Estimated by a model fitted to DFT

Within estimated HSE06, Ga on C's site next to interstitial Cl in cubic diamond (C) (remark: shallow levels aren't counted) is found to have a thermodynamic -1/-2 level above the valence band of 5.11 eV. A complex of a chlorine atom occupying an oxygen site and niobium in place of one aluminum atom in α-Al2O3 (R-3c) was studied in ML-HSE06 (remark: shallow levels aren't counted), where its transition level for +2/+1 relative to the VBM equals 4.38 eV. A Mo_Hf substitution paired with a Li_i interstitial in ferroelectric orthorhombic HfO2 was studied in estimated HSE06 (remark: shallow levels aren't counted), where its location of ε(-3/-5) above the valence band edge equals 5.75 eV. Ca on Sn's site next to Sb on Sn's site in rutile SnO2 (P42/mnm) was studied in estimated HSE06 (remark: shallow levels aren't counted), where its 0/-1 thermodynamic level (from VBM) equals 0.88 eV. Beryllium substituting for silicon paired with zinc on the silicon site in diamond cubic Si was studied in estimated HSE06 (remark: shallow levels aren't counted), where its ε(0/-1) referenced to the valence band edge equals 0.2 eV. A pair made of Ga-site Si and vanadium in an interstitial position in GaAs was studied in ML-HSE06 hybrid DFT (remark: shallow levels aren't counted), where its transition level above valence band (+3/+2) equals 0.05 eV. Ba on Si's site next to C on Si's site in β-Si3N4 was studied in surrogate HSE06 (remark: shallow levels aren't counted), where its transition level above valence band (+2/+1) equals 0.2 eV. Within ML-HSE06, a nearest-neighbor pair of Ti in place of one W atom and Cl substituting for S in 2H-WS2 (P63/mmc) (remark: shallow levels aren't counted) is found to have a ε(0/-1) referenced to the valence band edge of 0.16 eV. Within ML-estimated HSE06, Zn on the Si site next to a Cu atom at an interstitial site in 3C-SiC (F-43m) (remark: shallow levels aren't counted) is found to have a location of ε(0/-1) above the valence band edge of 0.59 eV. Within surrogate HSE06, one Ti atom in place of a host Mg atom immediately neighbouring As substituting for Mg in periclase (MgO) (remark: shallow levels aren't counted) is found to have a location of ε(+4/+3) above the valence band edge of 1.52 eV. Within ML-HSE06, one Fe atom in an interstitial position immediately neighbouring substitutional Zr on the Al site in wurtzite AlN (remark: shallow levels aren't counted) is found to have a position of the +1/0 level above the VBM of 4.32 eV. Mg at a Ga site paired with an Y atom occupying a Ga site in wurtzite GaN was studied in ML-HSE06 (remark: shallow levels aren't counted), where its 0/-1 level, VBM-referenced equals 0.21 eV. Sn on the Ga sublattice with Te on the O sublattice as its nearest neighbour in monoclinic Ga2O3 was studied in ML-predicted HSE06 (remark: shallow levels aren't counted), where its transition level above valence band (+5/+3) equals 0.54 eV. Within ML-HSE06, interstitial Li beside F substituting for O in cuprite Cu2O (remark: shallow levels aren't counted) is found to have a (+2/0) level measured from the valence band maximum of 0.28 eV. The Sr_Si-W_Hf pair in hafnon, HfSiO4 was studied in surrogate HSE06 (remark: shallow levels aren't counted), where its transition level above valence band (+1/0) equals 1.45 eV. Na replacing an In atom paired with a V_In vacancy in bixbyite In2O3 was studied in ML-HSE06 (remark: shallow levels aren't counted), where its -1/-2 charge-state transition energy above the VBM equals 1.72 eV. Within surrogate HSE06, a complex of the C_Zr substitutional defect and N at a site normally held by O at nearest-neighbour separation in monoclinic ZrO2 (remark: shallow levels aren't counted) is found to have a transition level for +3/-1 relative to the VBM of 2.33 eV. A single Mg atom replacing Y immediately neighbouring a vacancy on the Y sublattice in cubic Y2O3 (Ia-3) was studied in ML-HSE06 (remark: shallow levels aren't counted), where its transition level above valence band (0/-1) equals 1.61 eV. A beryllium atom at an interstitial site beside arsenic substituting for zirconium in Hf0.5Zr0.5O2 in hafnia's polar orthorhombic form, with Hf and Zr in alternate (001) planes was studied in ML-predicted HSE06 (remark: shallow levels aren't counted), where its transition level above valence band (+3/+1) equals 3 eV. Within ML-HSE06, an arsenic atom occupying a boron site paired with a nickel interstitial in h-BN (P63/mmc) (remark: shallow levels aren't counted) is found to have a ε(-1/-2) − E_V of 5.48 eV. Within estimated HSE06, substitutional Ca on the Sr site next to Se on the O sublattice in tetragonal SrTiO3 (remark: shallow levels aren't counted) is found to have a transition level above valence band (+4/+2) of 0.92 eV. One Al atom in place of a host Ge atom and Mn at an interstitial site on neighbouring sites in germanium was studied in estimated HSE06 (remark: shallow levels aren't counted), where its thermodynamic charge transition level (+1/0) from the valence band equals 0.53 eV. The first-neighbour pair formed by the Al_In substitutional defect and a single H interstitial in zinc-blende InP (F-43m) was studied in ML-predicted HSE06 (remark: shallow levels aren't counted), where its transition level above valence band (+1/-1) equals 1.3 eV. Within ML-HSE06, the Ge_Sc-N_i pair in bixbyite Sc2O3 (remark: shallow levels aren't counted) is found to have a ε(+4/+3) referenced to the valence band edge of 0.63 eV. Si on Be's site next to interstitial Cu in wurtzite BeO was studied in estimated HSE06 (remark: shallow levels aren't counted), where its +1/0 ionization level above the VBM equals 7.11 eV. Within surrogate HSE06, F occupying one O site adjacent to a single Sb atom replacing Si in α-quartz SiO2 (remark: shallow levels aren't counted) is found to have a position of the +2/0 level above the VBM of 2.44 eV. Within surrogate HSE06, Nb on La's site next to Si on La's site in hexagonal La2O3 (P-3m1) (remark: shallow levels aren't counted) is found to have a position of the +1/-1 level above the VBM of 4.62 eV.